The numbers that follow are not calculations or measurements: all are machine-learned estimates of what the specified method would give. Some random noise has been added.

System: the YGa$_{2}$/SiGe(110) heterointerface hosting substitutional nitrogen on the Si site (remark: an idealized interface); functional: surrogate DFT-r2SCAN; segregation energy per dopant atom: -2.5 eV.
System: an interstitial carbon atom bound to the vacancy-centred SeV cluster in diamond-cubic Ge (Fd-3m); functional: surrogate DFT-HSE06; trapping energy (energy released when the neutral cluster binds one more neutral interstitial): 3.4 eV.
The surrogate r2SCAN+rVV10 data give the interfacial work of separation for the interface between In(101) and Nb-terminated Nb$_{2}$AlC(0001) (211 MAX type) containing silicon at 1/4 monolayer coverage (remark: this method has passed no lab check, and failed one on pairs that react) as 2.70 J/m².
Going by surrogate DFT-r2SCAN, the interface segregation energy for the WSi$_{2}$/Ge(110) heterointerface hosting the Mn_i defect (remark: an idealized interface) should be -3.0 eV.
Using surrogate DFT-r2SCAN, we find that the work of separation (relaxed separated slabs minus the joined interface, per unit area, with the impurity on its preferred side) for an overlayer of Pt(001) on SiO$_{2}$(101) (α-cristobalite structure) with 4.1 atoms/nm² of hydrogen at the buried interface (remark: not checked against measurements) is 0.0 J/m².
We report the surrogate DFT-HSE06 binding energy (energy cost of separating the pair) for neutral pair from neutral constituents for a N-for-O substitution neighboring the Zn self-interstitial (N(O)–Zn(i)) in wurtzite zinc oxide as 2.57 eV.
The surrogate DFT-r2SCAN prediction for the segregation energy (minimum dopant energy over interface sites minus its energy within the semiconductor) of lithium at an interstitial site at the interface that Si(001) forms with ZrGe$_{2}$ (remark: an idealized interface) is about -0.69 eV.
With surrogate r2SCAN+rVV10, the impurity-modified work of separation for the interface between W(110) and V-terminated V$_{3}$Si(001) (A15 type) containing an amount of hydrogen equivalent to 0.75 ML (remark: this method has passed no lab check, and failed one on pairs that react) is 3.6 J/m².
With the surrogate DFT-HSE06 functional, the incremental interstitial binding energy for diamond-cubic Ge (Fd-3m) containing the H_i defect attached to the vacancy-dopant cluster S4V (remark: all defects neutral) works out to about 1.6 eV.
At the surrogate DFT-HSE06 level, the defect-pair binding energy (all species neutral, positive for attraction) for the P_Se substitutional defect directly beside the niobium adatom in 1L MoSe$_{2}$ is 1.17 eV.
For a vacancy with one Sn on neighbouring lattice sites in diamond cubic Si (Fd-3m) after capturing an extra aluminum atom between lattice sites (remark: all defects neutral), the interstitial-to-cluster binding energy at the surrogate DFT-HSE06 level of theory is about 4.77 eV.
Next is Ag(111) on MoO$_{2}$(010) (tugarinovite type) with fluorine at an areal density of 1.9 nm^-2 where the two meet (remark: this method has passed no lab check, and failed one on pairs that react), where surrogate r2SCAN+rVV10 puts the relaxed work of separation (impurity left on the energetically preferred surface) at 1.15 J/m².
Result for a nearest-neighbor Bi$_{Ge}$–Fe$_{Ge}$ pair in diamond-cubic Ge, surrogate DFT-HSE06 level, pair binding energy for neutral defects (energy cost of separating the pair): about 1.6 eV.
For reference, the surrogate DFT-HSE06 binding energy for neutral defects (energy cost of separating the pair) for C on As's site next to interstitial Ta in cubic BAs (F-43m) is 2.09 eV.
We report the surrogate DFT-r2SCAN relaxed separation energy per unit area for an overlayer of Pb(001) on RuSi(110) (caesium chloride type) with 5.6 atoms/nm² of carbon at the buried interface (remark: not checked against measurements) as 1.02 J/m².
The value we adopt for the surrogate DFT-HSE06 binding energy (positive if they attract) (between neutral defects) of Hf on Si's site next to Zr on Ge's site in zinc-blende SiGe (F-43m, an ordered alloy) is about 2.2 eV.
Estimated segregation energy per dopant atom for interstitial nickel located at the Si(110)/FeCo$_{2}$Si boundary (remark: an idealized interface) (surrogate DFT-r2SCAN): about -2.5 eV.
Surrogate DFT-HSE06 puts the binding energy (> 0 is attractive) for neutral defects for a pair made of a substitutional Br impurity and a Li interstitial in α-germanium at 1.1 eV.
